Compound, Symmetry, Case, Theory, Remark, (0/-) acceptor level above the valence band [eV]
CsNiCl3-type caesium cadmium bromide, -, point defect O(Cd), ML-r2SCAN+rVV10 with HSE06 band edges, further charges may be stable, 2.14
Ag₂Ga₂Te₃Se, #5, point defect Mg(Ga), ML-DD-RSH-CAM, further charges may be stable, 0.01
HfSiO4, I41/amd, Ga on Si's site, ML-HSE06 hybrid DFT, further charges may be stable, 0.64
copper aluminum sulfide (CuAlS₂), #122, point defect Al(S), ML-r2SCAN+rVV10 with HSE06 band edges, further charges may be stable, 2.22
Tl₂CaF₈, #12, point defect Vac(F), ML-HSE06 hybrid DFT, further charges may be stable, 3.94
NaCaSiO₃(OH), #4, point defect N(O), ML-DD-RSH-CAM, further charges may be stable, 4.23
Ti₂Se₅, #60, point defect As(Se), ML-HSE06 hybrid DFT, further charges may be stable, 0.23
Mg₂SnSiP₄, #82, point defect Nb(Sn), ML-r2SCAN with HSE06 band edges, further charges may be stable, 1.95
WOS, #164, point defect Vac(O), ML-r2SCAN+rVV10 with HSE06 band edges, further charges may be stable, 1.51
M-type terbium tantalate, -, point defect Taᵢ, ML-r2SCAN with HSE06 band edges, further charges may be stable; 4f levels left out, 4.69
Li₂AgNbS₄, #1, point defect Vac(Nb), ML-r2SCAN+rVV10 with HSE06 band edges, further charges may be stable, 1.65
Ba₆SrZr(BO₃)₆, #148, point defect Be(B), ML-r2SCAN with HSE06 band edges, further charges may be stable, 1.38
Cu2ZnSnS4, Pmn21, Cr on Zn's site, ML-HSE06 hybrid DFT, further charges may be stable, 1.13
YIn₇N₈, #8, point defect Nᵢ, ML-HSE06 hybrid DFT, further charges may be stable, 1.53
Zn₃Te₂Se, #9, point defect Seᵢ, ML-r2SCAN+rVV10 with HSE06 band edges, further charges may be stable, 1.63
barium sulfate (BaSO₄), #62, point defect Cl(O), ML-r2SCAN with HSE06 band edges, further charges may be stable, 3.67
CuNiSbS₃, #19, point defect F(S), ML-r2SCAN with HSE06 band edges, further charges may be stable, 1.17
GeIrS, #52, point defect Vac(S), ML-HSE06 hybrid DFT, further charges may be stable, 1.16
Na₃TaSe₄, #217, point defect Vac(Se), ML-DD-RSH-CAM, further charges may be stable, 2.97
ordered Ga₀.₂Al₀.₈P, #44, point defect O(P), ML-HSE06 hybrid DFT, further charges may be stable, 1.79
BaCuSi₂BS₇, #144, point defect Ba(Si), ML-HSE06 hybrid DFT, further charges may be stable, 0.68
Ag₂ScInO₄, #164, point defect Sn(Sc), ML-r2SCAN with HSE06 band edges, further charges may be stable, 2.33
zinc-blende ZnO, -, point defect N(O), ML-r2SCAN with HSE06 band edges, further charges may be stable, 1.65
ScGa₃O₆, #8, point defect Vac(Ga), ML-r2SCAN meta-GGA, further charges may be stable, 1.56
cadmium germanium phosphide (CdGeP₂), #122, point defect Li(Cd), ML-HSE06 hybrid DFT, further charges may be stable, 0.00
Bi₂Se₂S, #160, point defect Pb(Bi), ML-r2SCAN+rVV10 with HSE06 band edges, further charges may be stable, 0.02
Y₄Hf₃O₁₂, #2, point defect Nb(Hf), ML-DD-RSH-CAM, further charges may be stable, 5.64
strontium molybdate (SrMoO₄), #14, point defect Tb(Sr), ML-r2SCAN with HSE06 band edges, further charges may be stable; 4f levels left out, 5.59
La2Zr2O7, Fd-3m, Mg on La's site, ML-r2SCAN with HSE06 band edges, further charges may be stable, 0.82
aluminum arsenide (AlAs), #216, point defect Al(As), ML-r2SCAN with HSE06 band edges, further charges may be stable, 1.04
digallium tritelluride (Ga₂Te₃), #9, point defect Ir(Ga), ML-HSE06 hybrid DFT, further charges may be stable, 0.58
BaMg(TeO₃)₂, #40, point defect Sb(Te), ML-r2SCAN with HSE06 band edges, further charges may be stable, 1.69